According to ML-r²SCAN+rVV10, technetium(II) bromide (R3m) (at 300 K) has a lattice thermal diffusivity of 3.55 mm²/s.
At the ML-r²SCAN level, In3Cu3O8 (P21/c) (at 300 K) shows a lattice thermal diffusivity of 2.97 mm²/s.
At the ML-r²SCAN level, Ru2Cu4Sc2MgO9 (P21/c) (at 300 K) shows a lattice thermal diffusivity of 4.7 mm²/s.
According to ML-r²SCAN, In15BiPb8O40 (Cm) (at 300 K) has a lattice thermal diffusivity of 1.51 mm²/s.
According to ML-r²SCAN, marcasite sodium hyperoxide (at 300 K) has a lattice thermal diffusivity of 1.05 mm²/s.
At the ML-r²SCAN+rVV10 level, CdDyRbSe3 (Cmcm) (at 300 K) shows a lattice thermal diffusivity of 0.98 mm²/s.
According to ML-r²SCAN, GdRb2F5 (P-1) (at 300 K) has a lattice thermal diffusivity of 0.47 mm²/s.
At the ML-r²SCAN+rVV10 level, Sc2SeS2 (C2/m) (at 300 K) shows a lattice thermal diffusivity of 3.45 mm²/s.
According to ML-r²SCAN, Sn2MgCa2Ba (Cc) (at 300 K) has a lattice thermal diffusivity of 1.13 mm²/s.
At the ML-r²SCAN level, Al2GeO5 (Cc) (at 300 K) shows a lattice thermal diffusivity of 6.3 mm²/s.
At the ML-r²SCAN level, V2Sr2Se7 (C2/m) (at 300 K) shows a lattice thermal diffusivity of 0.59 mm²/s.
According to ML-r²SCAN+rVV10, Al5AgO8 (P-42m) (at 300 K) has a lattice thermal diffusivity of 2.71 mm²/s.